Approximate values from a learned model for known or invented materials:

With ML-r2SCAN+rVV10 with HSE06 band edges, we obtain for a hydrogen interstitial in Cd2ZnTe2Se (space group Cmc21, #36) (in the growth environment that most promotes this defect) (remark: further charges may be stable) an E_form at the VBM (q = -1) of 3.18 eV.